Machine-learning estimates for real and hypothetical materials (not calculations)

According to ML-r2SCAN meta-GGA, amorphous SiO2/HfO2 with an oxide layer of 50% Nd and 50% Ta (remark: a learned potential made the glass; this method failed a lab check; the HfO2 is largely crystalline) has a V_th shift of -0.300 V.